Estimated by a model fitted to DFT

{"compound": "anatase TiO2", "system": "Mn replacing a Ti atom paired with substitutional Se on the O sublattice", "method": "ML-estimated HSE06", "remark": "shallow levels aren't counted", "transition level above valence band (+4/+2) [eV]": 1.56}
{"compound": "silicon", "system": "single Mn interstitial immediately neighbouring a single Si vacancy", "method": "ML-HSE06", "defect-pair binding energy for v_Si(-1) + Mn_i(0) → v_Si–Mn_i(-1) [eV]": 2.93}
{"compound": "bixbyite Y2O3", "system": "As_O + V_O complex in the -1 charge state", "method": "estimated HSE06", "activation energy for migration [eV]": 3.11}
{"compound": "LaAlO3", "space_group": "R-3c", "system": "vanadium migration by the interstitial mechanism, rhombohedral, charge +5", "method": "ML-estimated r2SCAN meta-GGA", "migration barrier [eV]": 2.7}
{"compound": "GaP", "space_group": "F-43m", "system": "Si_Ga with a neighbouring V_Ga [-2], zinc-blende", "method": "surrogate HSE06", "rate-limiting migration barrier [eV]": 2.69}
{"compound": "rutile SnO2", "system": "single Cu atom replacing Sn adjacent to the Sn monovacancy", "method": "ML-HSE06", "remark": "shallow levels aren't counted", "transition level above valence band (+1/0) [eV]": 0.61}
{"compound": "beta-Ga2O3", "space_group": "C2/m", "system": "Ge_Ga-K_i pair", "method": "ML-HSE06", "remark": "shallow levels aren't counted", "+2/0 thermodynamic level (from VBM) [eV]": 4.09}
{"compound": "alpha-Ge", "system": "C_Ge-Na_Ge complex", "method": "surrogate HSE06", "remark": "shallow levels aren't counted", "thermodynamic -1/-2 level above the valence band [eV]": 0.49}
{"compound": "HfZrO4", "space_group": "Pc", "system": "Si at a site normally held by Zr directly beside Mn at a site normally held by Zr, an ordered alloy", "method": "surrogate HSE06", "remark": "shallow levels aren't counted", "-2/-3 thermodynamic level (from VBM) [eV]": 4.54}
{"compound": "wurtzite AlN", "space_group": "P63mc", "system": "Ti occupying one Al site with Se substituting for N as its nearest neighbour", "method": "ML-predicted HSE06", "remark": "shallow levels aren't counted", "transition level above valence band (0/-1) [eV]": 5.59}
{"compound": "3C-SiC", "system": "extra, interstitial Li atom beside a Co interstitial", "method": "ML-estimated HSE06", "fixed-charge binding energy (q = +2) [eV]": -0.27}
{"compound": "ZrO2", "space_group": "P42/nmc", "system": "C migration by the vacancy mechanism, tetragonal, on O's site, paired with a vacancy of O, charge -2", "method": "ML-predicted r2SCAN", "migration barrier [eV]": 2.63}